Surrogate-model predictions (not first-principles results)

ML-r2SCAN gives Ba$_{5}$Ag$_{2}$ (C2/c, no. 15) a bulk modulus (K) of 12 GPa.
ML-r2SCAN predicts that NbPd5Ge (P4/mmm) has a bulk modulus (K) of 178 GPa.
ML-r2SCAN gives Ti$_{6}$CrGa (Pm-3, no. 200) a bulk modulus (K) of 106 GPa.
ML-r2SCAN predicts that RuCo3Ga4 (Pmmm) has a bulk modulus (K) of 183 GPa.
ML-r2SCAN+U+rVV10 predicts that NaTl$_{7}$Fe$_{8}$Br$_{3}$Cl$_{21}$ (Pnma, no. 62) has a bulk modulus (K) of 27 GPa.
ML-r2SCAN gives Al$_{2}$GaGeRu$_{3}$ (R3, no. 146) a bulk modulus (K) of 196 GPa.
ML-r2SCAN gives BaPt$_{5}$Cu$_{2}$ (Immm, no. 71) a bulk modulus (K) of 147 GPa.
ML-r2SCAN gives Ba$_{3}$Cu$_{2}$ (R-3c, no. 167) a bulk modulus (K) of 16 GPa.
ML-r2SCAN predicts that AgCaSb (Aem2, no. 39) has a bulk modulus (K) of 53 GPa.
ML-r2SCAN gives LiScGeO$_{4}$ (Pnma, no. 62) a bulk modulus (K) of 103 GPa.
ML-r2SCAN gives CrMo$_{3}$As$_{4}$Ir$_{4}$O$_{24}$ (P-1, no. 2) a bulk modulus (K) of 110 GPa.
ML-r2SCAN predicts that CaMo$_{4}$ (I4/m, no. 87) has a bulk modulus (K) of 120 GPa.
ML-r2SCAN predicts that Hf$_{9}$V$_{3}$Ga$_{4}$Ru$_{16}$ (P-62m, no. 189) has a bulk modulus (K) of 221 GPa.
ML-r2SCAN predicts that Mg6SbO8 (Fm-3m) has a bulk modulus (K) of 133 GPa.
ML-r2SCAN predicts that Zn$_{2}$MnTiN$_{4}$ (P2/m, no. 10) has a bulk modulus (K) of 219 GPa.
ML-r2SCAN+rVV10 gives Dy(OH)$_{2}$Br (P-42$_{1}$m, no. 113) a bulk modulus (K) of 48 GPa.
ML-r2SCAN predicts that HoSc$_{3}$Se (Pbcm, no. 57) has a bulk modulus (K) of 63 GPa.
ML-r2SCAN gives YAgS2 (P-421m) a bulk modulus (K) of 70 GPa.
ML-r2SCAN+rVV10 gives SrLa2Sb2 (P4/mbm) a bulk modulus (K) of 50 GPa.
ML-r2SCAN gives Hf$_{4}$FePd (P4/mcc, no. 124) a bulk modulus (K) of 126 GPa.
ML-r2SCAN gives Sr3Te4O11 (P-3) a bulk modulus (K) of 39 GPa.
ML-r2SCAN predicts that A-site-ordered perovskite SrCu$_{3}$Ti$_{4}$O$_{12}$ has a bulk modulus (K) of 230 GPa.
ML-r2SCAN predicts that SrCa$_{2}$F$_{6}$ (I4/mmm, no. 139) has a bulk modulus (K) of 85 GPa.
ML-r2SCAN predicts that LaFeSbN (P4/nmm, no. 129) has a bulk modulus (K) of 74 GPa.